Si₂₁.₅Ti₇.₄Ta₆.₃O₄₇.₃N₁₇.₅ glass | ML-DFT (r2SCAN) (remark: a learned potential made the glass) | energy of formation: -2.36 eV per atom
PtAl2V2Te7 (R3m) | ML-DFT (r2SCAN) | effective mass of holes: 1.72 m₀